monoclinic KPdOF3 (P21) by ML-r2SCAN meta-GGA => hole density of states mass 11.5 m_e
rhombohedral ordered Ba0.8Sr0.2S (R-3m) by ML-r2SCAN+rVV10 => hole density of states mass 2.18 m_e
orthorhombic Rb2CuBr3 (Pnma) by ML-r2SCAN+rVV10 => hole density of states mass 11.9 m_e
monoclinic SbBiO3 (P21/c) by ML-r2SCAN meta-GGA => hole density of states mass 3.19 m_e
CsRb3CeSc3S8 (R-3m) by ML-r2SCAN+rVV10 => hole density of states mass 16.6 m_e
MgAl2SnN4 (I-4) by ML-r2SCAN meta-GGA => hole density of states mass 4.5 m_e
orthorhombic Ac5Y7Mg2O20 (Pbcm) by ML-r2SCAN meta-GGA => hole density of states mass 3.73 m_e
cubic Na4MnSnBr6Cl6 (Fm-3m) by ML-r2SCAN+rVV10 => hole density of states mass 4.2 m_e